Surrogate-model predictions

tetragonal AgAlSe2(101)/cubic ScPdSb(110) / ML-r²SCAN+rVV10 / work of separation W_sep 1.35 J m-2